* BiWO₄F in Pc: ML-DD-r²SCANH with spin-orbit coupling predicted band gap 4.6 eV